Estimates, from a fitted model

# ML-estimated band-gap energy [electron-volts]
In$_{0.7}$Ga$_{0.3}$N: 1.4
Al$_{2}$Ag$_{2}$Bi$_{2}$S$_{3}$Br$_{8}$: 2.0
Ca$_{0.15}$Sr$_{2.85}$N$_{0.92}$O$_{0.06}$Sb (Pm$\bar{3}$m, #221): 1.2
Cd$_{8}$B$_{5}$O$_{15}$F$_{0.8}$Br$_{0.2}$: 3.4
Ga$_{1.86}$Lu$_{0.14}$Se$_{3}$: 2.3
Cs$_{3}$GdAs$_{2}$S$_{8}$: 2.4
CsGeAs: 0.9
BaZn$_{5}$PdSe$_{2}$S$_{6}$: 1.9